formula  space group  case  functional  remark  result
PaAl₄Ag₃Se₆S₄(01-12) surface  P3m1  -  ML-r2SCAN  -  E_surf 0.34 J/m²
BaCuS₂  P2₁/c  -  ML-HSE06  -  estimated bandgap energy 1.46 eV
a-Zr₀.₇Sc₀.₃O₁.₁₃N₀.₄₈ on a Si substrate  -  -  ML-r2SCAN with hybrid band edges  a learned potential made the glass; this method failed a lab check  electron tunneling barrier 0.76 eV
Fe₃Ga  Immm  -  ML-PBEsol  -  ρ(300 K) 16.9 μΩ·cm
84.4SiO₂-11Y₂O₃-4.6Ta₂O₅ glass (mol%)  -  -  ML-r2SCAN  a learned potential made the glass  form. energy -3.07 eV per atom
NaYCd2S4  P-3m1  (10-12) surface  ML-r2SCAN  -  E_surf 0.53 J/m²
Mg₃Al₄Ge₂P₁₂(011) surface  P2₁/c  -  ML-r2SCAN+rVV10  -  E_surf 1.00 J/m²
Al₉Si₈Te₈(10-14) surface  R-3m  -  ML-r2SCAN+rVV10  -  workfunction 4.69 eV
Ba₂SbBr  P-3c1  -  ML-HSE06  -  estimated bandgap energy 1.53 eV
CuV₄Te₈  F-43m  -  ML-r2SCAN  -  ħω_p 1.70 eV
Fm-3m Mg2Si(111) on Ibam Na3AgO2(110)  -  -  ML-r2SCAN+rVV10 with HSE06 band edges  -  VBO (Mg₂Si − Na₃AgO₂) 1.66 eV
SnMoS₄  P-6m2  point defect S_Sn  ML-HSE06  further charges may be stable  (0/-) charge transition level above the VBM 0.90 eV
VAu₂/4H-SiC (0001) interface  -  -  ML-r2SCAN  -  interface energy E_int 1.28 J/m²
rhombohedral PdCoO₂ (0001)/perovskite GdGaO₃ (001) interface  -  -  ML-r2SCAN+rVV10  this method failed a lab check  ideal work of separation 2.73 J/m²
KNi₂CoO₆  P4₃2₁2  -  ML-HSE06  -  estimated bandgap energy 3.00 eV
Ir  Fm-3m  dilute limit of Pd doping  ML-r2SCAN  -  E_sol relative to the pure solute element 0.63 eV
In₀.₂₅Al₀.₃₇₅Ga₀.₃₇₅P/MgS heterojunction, pseudomorphic on GaP(001)  -  -  ML-HSE06 + spin-orbit coupling  this method failed a lab check  CBO (MgS − In₀.₂₅Al₀.₃₇₅Ga₀.₃₇₅P) 0.31 eV
Sr₂₃CuW₇ReO₄₈(01-1) surface  P1  -  ML-r2SCAN  -  E_surf 0.80 J/m²
rokühnite (FeCl₂·2H₂O)  -  (11-2) surface plane, from the bulk band edges  ML-r2SCAN+U  -  IP 5.85 eV
CaMoO4  Cmcm  -  ML-r2SCAN  -  electron effective mass m* 1.93 mₑ
Ru₃P₄  C2/c  point defect v_P (q = 0), P-rich  ML-r2SCAN  -  E_f 3.04 eV
MnYTe2I  C2/m  -  ML-r2SCAN+rVV10  -  estimated bandgap energy 1.28 eV
P6222 NbSi2(10-11) on Pnma BaCeO3(001)  -  -  ML-r2SCAN+rVV10  this method failed a lab check  ideal work of separation 1.80 J/m²
Y₃LuO₆  Cmc2₁  at 300 kelvin  ML-r2SCAN  -  lattice thermal conductivity without isotope scattering 4.5 W/(m K)
CsCl-type TlCl (110)/tetragonal ZrO₂ (100) interface  -  -  ML-r2SCAN+rVV10  this method failed a lab check  ideal work of separation 0.90 J/m²
Re  P63/mmc  dilute Te solute  ML-r2SCAN  -  E_sol relative to the pure solute element 2.73 eV
Ba₂SrMgSi₂O₈  P-3  -  ML-evGW0  -  estimated bandgap energy 8.33 eV
SrC4O4·3H2O  P-1  -  ML-PBE0  without LO-TO splitting  maximum zone-center phonon frequency (no LO-TO splitting) 3775 cm⁻¹
KSrHgSb  F-43m  point defect Sbᵢ  ML-HSE06  further charges may be stable  (0/-) charge transition level above the VBM 0.61 eV
BaSi(AsO₄)₂  C2/m  -  ML-r2SCAN  -  εs 9.7
P63mc ZnO(11-20) on Fm-3m SrO(100)  -  -  ML-r2SCAN+rVV10 with HSE06 band edges  -  VBO (ZnO − SrO) 0.14 eV
amorphous Ge51Si27Te22  -  -  ML-r2SCAN+rVV10  a learned potential made the glass  energy of formation from the elements 0.14 eV per atom